A fitted model's guesses for known or invented materials:

ML-r2SCAN run on Ni3 P4 Ru1 Y2 in P-4m2 finished: Im ε_inter at ħω = 5 eV = 8.7
ML-r2SCAN run on Cu6 Ir16 Nb2 Pt12 Sc3 in I4/mmm finished: Im ε_inter at ħω = 5 eV = 7.89
ML-r2SCAN run on Sc8C3As2 in C2/m finished: Im ε_inter at ħω = 5 eV = 8.30
ML-r2SCAN run on Bi2 Cu6 Ge1 in Immm finished: Im ε_inter at ħω = 5 eV = 7.53
ML-r2SCAN run on C7 P3 Ta8 Ti4 V2 in P-6m2 finished: Im ε_inter at ħω = 5 eV = 11.5
ML-r2SCAN+rVV10 run on Au3 Ba2 Bi4 Cu1 in P-4m2 finished: Im ε_inter at ħω = 5 eV = 6.76
ML-r2SCAN run on As2 Cu9 Ga2 Ni4 Y5 in R-3m finished: Im ε_inter at ħω = 5 eV = 7.31
ML-r2SCAN run on Ag5 S6 Sc1 in C2/m finished: Im ε_inter at ħω = 5 eV = 6.57